Compound	Symmetry	System	Functional	Frequency below which heat is carried (90%) [cm-1]
CdZnSe2	P-4m2	at 300 K	ML-r2SCAN	83
CuSe	P63mc, #186	at 300 K	ML-r2SCAN+rVV10	81
Sr2CaCuGa2F14	C2/c	at 300 K	ML-r2SCAN	195
SnMnO3	C2221, #20	at 300 K	ML-r2SCAN+U	147
Cd2SeTe	I-42d, #122	at 300 K	ML-r2SCAN	59.6
CsAuTe	Cmcm, #63	at 300 K	ML-r2SCAN+rVV10	68.7
Ba2ZnO2Se	P4/mmm, #123	at 300 K	ML-r2SCAN	209
Pr2GeO4Te	Pbcm, #57	at 300 K	ML-r2SCAN	180
Rb6PdGe2S8	P-1	at 300 K	ML-r2SCAN	84
CsDyZnS3	Cmcm, #63	at 300 K	ML-r2SCAN+rVV10	127
CuZn2AlSe4	I-42m	at 300 K	ML-r2SCAN	76
Ho3CuSiS7	P63, #173	at 300 K	ML-r2SCAN	92
Ca6HfO8	Fm-3m, #225	at 300 K	ML-r2SCAN	196
RbSmSe2	R-3m, #166	at 300 K	ML-r2SCAN+rVV10	105
Ba9Sn3P2	P-3m1	at 300 K	ML-r2SCAN	100
VTiF6	R-3, #148	at 300 K	ML-r2SCAN+U	252
TlCa7W8O32	P42/mnm, #136	at 300 K	ML-r2SCAN	189
Zn2NiWO6	R3, #146	at 300 K	ML-r2SCAN+U	155
Ba3Si6O9N4	P3, #143	at 300 K	ML-r2SCAN	306
Al4SnO8	C2/m, #12	at 300 K	ML-r2SCAN	285
BaCe2CoTe5	I4/mcm, #140	at 300 K	ML-r2SCAN	107
Cu3Sr2WO6	C2/m, #12	at 300 K	ML-r2SCAN+U	154
CsSnAs	C2/m	at 300 K	ML-r2SCAN+rVV10	78
Zn3Y2Sr2PtO10	C2/m, #12	at 300 K	ML-r2SCAN	172
LaCa2VN4	Pmn21, #31	at 300 K	ML-r2SCAN	171
AlSe4	C2/c	at 300 K	ML-r2SCAN+rVV10	100
Li2ZrF6	P-31m	at 300 K	ML-r2SCAN	248
Sr6ZnRu2O12	Cmcm, #63	at 300 K	ML-r2SCAN+U	252
SrDyTi4O8	Cmcm, #63	at 300 K	ML-r2SCAN+U	352
Ag2SbPS4	P1	at 300 K	ML-r2SCAN+rVV10	77
LaGaTeO6	P-31c, #163	at 300 K	ML-r2SCAN+U	204